These calculated values have been blurred a little, so none is exact.

According to approximate r2SCAN with HSE06 band edges, the Schottky barrier to the valence band for a TaPd3 contact on ZnO(10-10) (remark: this method failed its lab check) equals about 2.07 eV.
Note on an Er3Si5 contact on ZnTe(001) (remark: this method failed a lab check: a barrier's change between two contacts on one III–V crystal; this method failed a lab check: a barrier's change between two nitrides or other such compounds on Si or Ge; 4f levels left out): Schottky barrier to the valence band with approximate r2SCAN with HSE06 band edges is 0.48 eV.
When a Ta3B4 contact on AlN(10-10) (remark: this method failed its lab check) is treated with approximate r2SCAN with HSE06 band edges, the Schottky barrier to the valence band is 2.92 eV.
For reference, the approximate r2SCAN with HSE06 band edges Schottky barrier to the valence band for a PdCoO2 contact on CdTe(001) (remark: this method failed a lab check: a barrier's change between two contacts on one III–V crystal; this method failed a lab check: a barrier's change between two nitrides or other such compounds on Si or Ge) is about 0.0 eV.
The approximate r2SCAN with HSE06 band edges value of the Schottky barrier to the valence band for amorphous ZrO2 with a crystalline MoNbN2 metal gate, interfacial oxygen 7 nm⁻² (remark: a learned potential made the glass; doubtful) is about 2.32 eV.
Turning to CsN3(110) with a ScPt3(100) overlayer (remark: this method failed a lab check: a barrier's change between two metals on one substrate), the approximate r2SCAN+rVV10 with HSE06 band edges Schottky barrier to the valence band amounts to 1.2 eV.
We report the approximate r2SCAN+rVV10 with HSE06 band edges Schottky barrier to the valence band for SrMnO3(110) with a Ti6Ge5(010) overlayer (remark: this method failed a lab check: a barrier's change between two metals on one substrate) as 1.83 eV.
In approximate r2SCAN+rVV10 with HSE06 band edges, the Schottky barrier to the valence band associated with RbLuSe2(0001) with a CrSb(0001) overlayer (remark: this method failed a lab check: a barrier's change between two metals on one substrate) is about -0.3 eV.
With exchange and correlation described by approximate r2SCAN with HSE06 band edges, the Schottky barrier to the valence band for amorphous SiO2 with an Ir3Sb metal gate (remark: a learned potential made the glass; doubtful) is 4.48 eV.
Density functional theory with approximate r2SCAN with HSE06 band edges puts the Schottky barrier to the valence band for amorphous ZrO2 with a Ti3Nb metal gate (remark: a learned potential made the glass; doubtful) at about 4.3 eV.
Going by approximate r2SCAN with HSE06 band edges, the Schottky barrier to the valence band for VCoSi on AlAs(110) (remark: this method failed its lab check) should be 1.48 eV.
Approximate r2SCAN with HSE06 band edges puts the Schottky barrier to the valence band for a Ho contact on InGaP2(110) (remark: this method failed a lab check: a barrier's change between two contacts on one III–V crystal; this method failed a lab check: a barrier's change between two nitrides or other such compounds on Si or Ge; 4f levels left out) at 1.1 eV.
Our approximate r2SCAN with HSE06 band edges estimate of the Schottky barrier to the valence band for a ZrH contact on GaN(10-10) (remark: this method failed its lab check) is about 2.08 eV.
The entry for a Pt3Zn contact on AlN(0001) (remark: this method failed its lab check) records the approximate r2SCAN with HSE06 band edges Schottky barrier to the valence band as 1.86 eV.
The table lists the approximate r2SCAN+rVV10 with HSE06 band edges Schottky barrier to the valence band for InP(110) with a HoTe(100) overlayer (remark: this method failed a lab check: a barrier's change between two metals on one substrate; 4f levels left out) as about 0.90 eV.
